Within ML-r²SCAN with HSE06 band edges, a NiZn contact to SiGe(110) (remark: this method failed a lab check) is found to have an electron barrier of 0.6 eV. Sn<sub>9</sub>Sc<sub>2</sub>Zr<sub>7</sub>Hf<sub>7</sub>O<sub>47</sub> (Pna2<sub>1</sub>) was studied in ML-hybrid DFT (HSE06), where its static permittivity equals 26. Be<sub>4</sub>B<sub>6</sub>O<sub>12</sub>Se (I-43m) was studied in ML-DD-r²SCANH, where its predicted band gap equals 10.2 eV. Within ML-hybrid DFT (HSE06), a silver-on-magnesium antisite (Ag<sub>Mg</sub>) in SnMgAg<sub>2</sub>S<sub>4</sub> (I-42m) (remark: further charges may be stable) is found to have a transition level above valence band (0/-1) of 0.4 eV. Within ML-r²SCAN+rVV10, ordered Cs<sub>0.75</sub>Li<sub>0.25</sub>H (Cmmm) is found to have a hole mass of 1.0 m_e. Within ML-DFT (r2SCAN), the (10-2) surface of C14H12N6O6Zn (P21/c) is found to have an adsorption energy of NH3 by r2SCAN of -0.9 eV. Within ML-r²SCAN+U, the (001) surface of Sr2W3O10 (C2/m) (from the bulk band edges) is found to have an ionization potential of 4.7 eV. Within ML-DFT (r2SCAN), non-crystalline Sn<sub>0.38</sub>Si<sub>0.27</sub>In<sub>0.26</sub>Al<sub>0.09</sub>O<sub>1.825</sub> (remark: a learned potential made the glass) is found to have a static dielectric constant of 11. Within an ML model of the study of adsorption in HSE06 (starting from r²SCAN's structures), the (010) surface of Ho2S3 (Fddd) is found to have an adsorption energy of S by HSE06 of 0.1 eV. C<sub>4</sub>H<sub>18</sub>Zr<sub>2</sub>O<sub>9</sub>P<sub>2</sub> (P-1) was studied in ML-r²SCAN+rVV10, where its hole mass equals 14 m_e. Within ML-RPBE, a (3-1-21)-oriented surface of Nb<sub>6</sub>La<sub>6</sub>C<sub>13</sub> (R3) is found to have an adsorption energy of N by RPBE of -1.5 eV. Within ML-HSE06 + SOC, a Cd<sub>0.9375</sub>Zn<sub>0.0625</sub>Te/CdS<sub>0.1875</sub>Se<sub>0.3125</sub>Te<sub>0.5</sub> heterostructure, (001) orientation, at the in-plane lattice constant of Cd<sub>0.125</sub>Mg<sub>0.875</sub>Te (remark: this method failed a lab check) is found to have a hole barrier from the first layer into the second of 0.2 eV. Within ML-DFT (r2SCAN), Sn<sub>5</sub>Na<sub>4</sub>O<sub>12</sub> (P-1) is found to have a hole mass of 8 m_e. Within ML-DFT (r2SCAN), a neutral hafnium vacancy (V<sub>Hf</sub>) in Ga<sub>2</sub>Hf (P6<sub>3</sub>/mmc) (Hf-rich limit) is found to have a defect formation energy of 1.7 eV. Within ML-r²SCAN+rVV10, HfY<sub>6</sub>N<sub>6</sub>F<sub>2</sub> (R-3m) is found to have a shear modulus of 101 GPa. Within ML-hybrid DFT (HSE06), MgNd<sub>2</sub>S<sub>4</sub> (I-42d) (remark: 4f levels left out) is found to have a predicted band gap of 2.9 eV. Within ML-DFT (r2SCAN), Pd<sub>2</sub>RuY (P2<sub>1</sub>/m) is found to have an energy of formation of -0.5 eV per atom. Within ML-DFT (r2SCAN), non-crystalline In<sub>0.53</sub>Sn<sub>0.25</sub>Pb<sub>0.22</sub>O<sub>1.515</sub> (remark: a learned potential made the glass) is found to have a static dielectric constant of 17. Within ML-r²SCAN+rVV10, RuO<sub>2</sub>(100) [P4<sub>2</sub>/mnm] on a ZrO<sub>2</sub>(110) [P2<sub>1</sub>/c] substrate (remark: this method failed a lab check) is found to have a work of separation of 1.4 J/m². amorphous Sr66Ge28Ti6 oxynitride with 35% N was studied in ML-DFT (r2SCAN) (remark: a learned potential made the glass), where its formation energy equals -2.1 eV/atom. A (312)-oriented surface of NiZr<sub>4</sub>P (I422) was studied in ML-DFT (r2SCAN), where its adsorption energy of H by r2SCAN equals -1.2 eV. Within ML-r²SCAN+rVV10 with HSE06 band edges, monolayer WSi<sub>2</sub>N<sub>4</sub> supported on Ru(11-20) (remark: this method failed a lab check) is found to have an electron barrier of 0.6 eV. ZrNiO<sub>3</sub> (P31c) was studied in ML-r²SCAN+U, where its predicted band gap equals 3.7 eV. YOF(0001) [R-3m] with a Mo<sub>5</sub>Ge<sub>3</sub>(101) [I4/mcm] overlayer was studied in ML-r²SCAN+rVV10 with HSE06 band edges (remark: this method failed a lab check), where its electron barrier equals 2.7 eV.